Sb3Al–Al2O3 interface / ML-DFT-r2SCAN (remark: a learned potential made the glass) / rigid work of separation 0.92 J/m^2
amorphous La2O3–Al2O3 (64 mol% La2O3, 36 mol% Al2O3) / ML-r2SCAN with HSE06's shift (remark: a learned potential made the glass; this method failed a lab check) / predicted band gap energy by the Tauc method 5.38 eV